These calculated values have been blurred a little, so none is exact

approximate HSE06 gives Al on Hf's site next to Al on Zr's site in HfZrO4 in Pc (an ordered alloy) a binding energy (positive if they attract) (Al_Hf(-1) + Al_Zr(-1) → Al_Hf–Al_Zr(-2)) of 0.12 eV.

approximate HSE06 predicts that Sr on Hf's site next to Sr on Hf's site in polar orthorhombic HfO2 has a binding energy of the -4 complex of -0.47 eV.

approximate HSE06 gives a H_i interstitial beside substitutional Sr on the La sublattice in rhombohedral LaAlO3 a Fermi-level-dependent binding energy at the valence band's top of 0.06 eV.

approximate HSE06 gives the Ge_Ga substitutional defect directly beside substitutional Be on the Ga site in wurtzite GaN in P63mc a pair binding energy for a Fermi level at the valence band's top of -0.14 eV.

approximate HSE06 gives a nearest-neighbor pair of a Si atom occupying a Ge site and a B_Ge substitution in germanium a complex binding energy with E_F at the conduction band's bottom of -0.25 eV.

approximate HSE06 predicts that the La_Hf substitutional defect as a nearest neighbour of one H atom in an interstitial position in hafnon, HfSiO4 has a binding energy (positive if they attract) (La_Hf(-1) + H_i(+1) → La_Hf–H_i(0)) of 0.57 eV.

approximate HSE06 predicts that a single H interstitial immediately neighbouring Y at a site normally held by Ca in CaF2 in Fm-3m (remark: the host may rearrange around Y_Ca–H_i(-1)) has a pair binding energy at total charge -1 of 0.87 eV.

approximate HSE06 gives Ga on Ti's site next to Ga on Ti's site in rutile TiO2 (remark: sensitive to the host's soft mode; Ga_Ti–Ga_Ti can rearrange into a lower defect) a binding energy for Ga_Ti(0) + Ga_Ti(0) → Ga_Ti–Ga_Ti(0) of 0.2 eV.

approximate HSE06 gives the B_Si substitutional defect next to a single Zn atom replacing Si in Si-I a fixed-charge binding energy (q = 0) of 0.88 eV.

approximate HSE06 predicts that a complex of a Sn atom occupying a C site and a H atom at an interstitial site in C in Fd-3m has a pair binding energy at total charge 0 of -0.22 eV.

approximate HSE06 gives the F_O-Y_Zr complex in monoclinic ZrO2 in P21/c a binding energy evaluated at the conduction band's bottom of 0.35 eV.

approximate HSE06 gives the N_O-N_O complex in zincite (ZnO) a binding energy (Fermi level at the conduction band's bottom) of -0.31 eV.

approximate HSE06 gives the first-neighbour pair formed by Y at a site normally held by Ge and the Y_Ge substitutional defect in quartz-type GeO2 (remark: Y_Ge can rearrange into a lower defect) a binding energy (positive if they attract) (Y_Ge(0) + Y_Ge(0) → Y_Ge–Y_Ge(0)) of 2.54 eV.

approximate HSE06 predicts that a nearest-neighbor pair of carbon on the phosphorus site and beryllium replacing an indium atom in zinc-blende InP (remark: Be_In–C_P(+3) has rearranged away from the named sites) has a binding energy (attraction positive) for Be_In(-1) + C_P(-1) + 5 h⁺ → Be_In–C_P(+3) of 0.3 eV.

approximate HSE06 predicts that substitutional C on the As site in the first coordination shell of the C_As substitutional defect in CuAu-I ordered InGaAs2 in P-4m2 (an ordered alloy) has a binding energy at E_F = the valence band's top of 1.57 eV.

approximate HSE06 gives the H interstitial and substitutional Be on the Ga site side by side in β-Ga2O3 a Fermi-level-dependent binding energy at mid-gap of 1.56 eV.

approximate HSE06 predicts that In on Zn's site next to a vacancy of Zn in zinc-blende ZnSe (remark: the host may rearrange around In_Zn–v_Zn(+1)) has a fixed-charge binding energy (q = +1) of 0.14 eV.

approximate HSE06 gives a nearest-neighbor pair of S on the N site and C in place of one B atom in cubic BN (remark: C_B–S_N can rearrange into a lower defect) a pair binding energy at total charge +1 of 1 eV.

approximate HSE06 gives substitutional lanthanum on the zirconium sublattice paired with an oxygen vacancy in zircon, ZrSiO4 a binding energy for La_Zr(-1) + v_O(0) → La_Zr–v_O(-1) of 0.92 eV.

approximate HSE06 predicts that a complex of boron at a silicon site and a sodium atom at an interstitial site in α-quartz SiO2 has a binding energy (positive if they attract) (between neutral defects) of 7.04 eV.

approximate HSE06 predicts that Y on Al's site next to a vacancy of O in α-Al2O3 has a reaction energy gain for Y_Al(0) + v_O(+1) → Y_Al–v_O(+1) of 0.77 eV.

approximate HSE06 predicts that Mg in place of one Sc atom next to Zr replacing a Sc atom in C-type Sc2O3 has a binding energy (positive if they attract) (Mg_Sc(-1) + Zr_Sc(+1) → Mg_Sc–Zr_Sc(0)) of 0.4 eV.

approximate HSE06 gives a nearest-neighbor pair of a silicon atom occupying a carbon site and carbon replacing a silicon atom in 4H-SiC a binding energy (positive if they attract) (C_Si(0) + Si_C(0) → C_Si–Si_C(0)) of 2.22 eV.

approximate HSE06 predicts that In on the Ga site paired with Se substituting for As in zinc-blende GaAs has a binding energy (positive if they attract) (In_Ga(0) + Se_As(+1) → In_Ga–Se_As(+1)) of 0.02 eV.